Surrogate-model predictions for materials that may not exist (not simulated directly).

With ML-r²SCAN with hybrid band edges, we obtain for an a-Si₀.₉V₀.₁O₂.₀₅ gate dielectric on GaN (remark: a learned potential made the glass; this method failed a lab check) a conduction band offset (barrier for electrons) of 2.83 eV. With ML-r²SCAN with HSE06 band edges, we obtain for Ba_{K} in moskvinite KNa₂O₁₅Si₆Y (in the growth limit that most favours this defect) (remark: further charges may be stable) an energy of defect formation with the Fermi level at the gap centre of -1.01 eV. Calculations on RuAl(110) on YAlO3(100) (orthorhombic perovskite structure) with ML-r²SCAN+rVV10 (remark: this method failed a lab check) yield an interfacial cleavage energy of 1.56 J m⁻². Calculations on SnF₃ (100) [Fm3̄m]/InVO₄ (011) [Cmcm] with ML-r²SCAN+rVV10 with HSE06 band edges yield a valence-band offset (SnF₃ minus InVO₄) of 0.93 eV. Calculations on Li_{Be} in AgBe₂InSe₄ (I4̄, no. 82) with an ML model of the study of a defect (r²SCAN, against HSE06's band edges) (remark: further charges may be stable) yield a defect formation energy for a midgap Fermi level, minimized over the allowed atomic chemical potentials of 0.06 eV. Calculations on the ZnSe (110)/ZrCu₅ interface with ML-DFT-r2SCAN yield an interface energy of 0.47 J m⁻². With ML-DFT-PBEsol, we obtain for O₃SbY₃ (I4/m, no. 87) an incompressibility of 97 GPa. With ML-r²SCAN+rVV10, we obtain for Si₁₉.₈P₁₁.₆O₆₈.₆ glass (remark: a learned potential made the glass) a Young's modulus of 59 GPa.